Estimated by a model fitted to DFT

monoclinic HfO2, nearest-neighbour pair of the Re_Hf substitutional defect and a vacancy on the O sublattice / ML-HSE06 (remark: shallow levels aren't counted) / ε(+5/+4) measured down from the conduction band edge: 4.38 eV
wurtzite GaN, vacant N site as a nearest neighbour of interstitial Ga / ML-HSE06 (remark: shallow levels aren't counted) / transition level below conduction band (0/-1): 0.03 eV
bixbyite In2O3, Cr atom at an interstitial site beside a S atom occupying an O site / ML-estimated HSE06 (remark: shallow levels aren't counted) / ε(+3/+2) measured down from the conduction band edge: 1.32 eV
α-quartz SiO2, Re_Si-O_i complex / estimated HSE06 (remark: shallow levels aren't counted) / energy of the 0/-1 transition below the conduction band bottom: 3.45 eV